According to ML-r²SCAN+rVV10, Tl(0001) on top of Ti-terminated Ti<sub>2</sub>SnC(0001) (211 MAX type) (remark: this method failed a lab check) has a work of separation W<sub>sep</sub> of 2.46 J/m2. According to ML-r²SCAN+rVV10, Ba(110) on V-ended VB2(0001) (aluminium diboride structure) (remark: this method failed a lab check) has a work of separation W<sub>sep</sub> of 2.00 J/m2. According to ML-r²SCAN+rVV10, Pd(111) on top of CdF<sub>2</sub>(110) (fluorite type) (remark: this method failed a lab check) has a work of separation W<sub>sep</sub> of 1.08 J/m2. At the ML-r²SCAN+rVV10 level, Fe(110) on top of W<sub>2</sub>C(111) (ζ-Fe2N type) (remark: this method failed a lab check) shows a work of separation W<sub>sep</sub> of 4.03 J/m2. At the ML-r²SCAN+rVV10 level, Ni(001) on top of TaN-terminated Ta<sub>2</sub>N(10−11) (ε-Fe2N type) (remark: this method failed a lab check) shows a work of separation W<sub>sep</sub> of 3.62 J/m2. At the ML-r²SCAN+rVV10 level, Zn(0001) on top of TiO<sub>2</sub>(001) (brookite structure) (remark: this method failed a lab check) shows a work of separation W<sub>sep</sub> of 0.58 J/m2. At the ML-r²SCAN+rVV10 level, In(101) on top of PbF<sub>2</sub>(111) (fluorite type) (remark: this method failed a lab check) shows a work of separation W<sub>sep</sub> of 0.41 J/m2. At the ML-r²SCAN+rVV10 level, Zn(0001) on top of OsO<sub>2</sub>(110) (rutile type) (remark: this method failed a lab check) shows a work of separation W<sub>sep</sub> of 1.69 J/m2. At the ML-r²SCAN+rVV10 level, Pd(001) on top of CaO(001) (rock salt type) (remark: this method failed a lab check) shows a work of separation W<sub>sep</sub> of 1.18 J/m2. At the ML-r²SCAN+rVV10 level, Ta(110) on NiGe(011) (MnP structure) (remark: this method failed a lab check) shows a work of separation W<sub>sep</sub> of 3.63 J/m2. At the ML-r²SCAN+rVV10 level, K(110) on Ga2O3(01−12) (corundum structure) (remark: this method failed a lab check) shows a work of separation W<sub>sep</sub> of 1.07 J/m2. According to ML-r²SCAN+rVV10, NiAl(110) on top of RuO<sub>2</sub>(100) (rutile type) (remark: this method failed a lab check) has a work of separation W<sub>sep</sub> of 2.95 J/m2. At the ML-r²SCAN+rVV10 level, Au(001) on Na2O(111) (antifluorite structure) (remark: this method failed a lab check) shows a work of separation W<sub>sep</sub> of 0.69 J/m2. At the ML-r²SCAN+rVV10 level, Pt(111) on top of BeAl<sub>2</sub>O<sub>4</sub>(100) (olivine type) (remark: this method failed a lab check) shows a work of separation W<sub>sep</sub> of 1.56 J/m2. According to ML-r²SCAN+rVV10, TiAl(101) on top of SiO<sub>2</sub>(101) (α-cristobalite structure) (remark: this method failed a lab check) has a work of separation W<sub>sep</sub> of 0.28 J/m2. According to ML-r²SCAN+rVV10, Pb(111) on top of TaN-terminated TaN(0001) (ε-TaN structure) (remark: this method failed a lab check) has a work of separation W<sub>sep</sub> of 1.13 J/m2. At the ML-r²SCAN+rVV10 level, Ca(111) on SrO-ended SrTiO3(001) (cubic perovskite structure) (remark: this method failed a lab check) shows a work of separation W<sub>sep</sub> of 1.20 J/m2. At the ML-r²SCAN+rVV10 level, Cd(0001) on CaWO4(001) (scheelite structure) (remark: this method failed a lab check) shows a work of separation W<sub>sep</sub> of 0.35 J/m2. At the ML-r²SCAN+rVV10 level, Cr(110) on top of O-terminated PtCoO<sub>2</sub>(01−11) (delafossite type) (remark: this method failed a lab check) shows a work of separation W<sub>sep</sub> of 3.65 J/m2. According to ML-r²SCAN+rVV10, Co(0001) on Nb-ended Nb2AlC(0001) (211 MAX structure) (remark: this method failed a lab check) has a work of separation W<sub>sep</sub> of 5.12 J/m2. According to ML-r²SCAN+rVV10, AgMg(110) on La2SiO5(100) (X1 oxyorthosilicate structure) (remark: this method failed a lab check) has a work of separation W<sub>sep</sub> of 0.99 J/m2. According to ML-r²SCAN+rVV10, Al<sub>3</sub>Sc(111) on top of TiO2-terminated SrTiO<sub>3</sub>(001) (cubic perovskite type) (remark: this method failed a lab check) has a work of separation W<sub>sep</sub> of 1.53 J/m2. At the ML-r²SCAN+rVV10 level, TiN(001) on top of CaO(110) (rock salt type) (remark: this method failed a lab check) shows a work of separation W<sub>sep</sub> of 1.27 J/m2. At the ML-r²SCAN+rVV10 level, Ba(110) on top of B-terminated HfB<sub>2</sub>(0001) (aluminium diboride type) (remark: this method failed a lab check) shows a work of separation W<sub>sep</sub> of 3.21 J/m2. According to ML-r²SCAN+rVV10, TiN(001) on top of CaMoO<sub>4</sub>(001) (scheelite type) (remark: this method failed a lab check) has a work of separation W<sub>sep</sub> of 0.91 J/m2. According to ML-r²SCAN+rVV10, NiAl(110) on top of BaO-terminated BaTiO<sub>3</sub>(001) (cubic perovskite type) (remark: this method failed a lab check) has a work of separation W<sub>sep</sub> of 0.82 J/m2. At the ML-r²SCAN+rVV10 level, In(101) on top of ZrC(110) (rock salt type) (remark: this method failed a lab check) shows a work of separation W<sub>sep</sub> of 2.73 J/m2. According to ML-r²SCAN+rVV10, Hf(0001) on top of OsO<sub>2</sub>(110) (rutile type) (remark: this method failed a lab check) has a work of separation W<sub>sep</sub> of 5.71 J/m2. At the ML-r²SCAN+rVV10 level, Ni(001) on top of N-terminated Ta<sub>2</sub>N(11−21) (ε-Fe2N type) (remark: this method failed a lab check) shows a work of separation W<sub>sep</sub> of 3.36 J/m2. At the ML-r²SCAN+rVV10 level, Zn(0001) on top of YVO<sub>4</sub>(110) (zircon type) (remark: this method failed a lab check) shows a work of separation W<sub>sep</sub> of 0.45 J/m2. According to ML-r²SCAN+rVV10, Ag(001) on YB2(10−11) (aluminium diboride structure) (remark: this method failed a lab check) has a work of separation W<sub>sep</sub> of 2.09 J/m2. At the ML-r²SCAN+rVV10 level, CuAu(101) on top of Ti-terminated Ti<sub>2</sub>AlC(0001) (211 MAX type) (remark: this method failed a lab check) shows a work of separation W<sub>sep</sub> of 4.24 J/m2.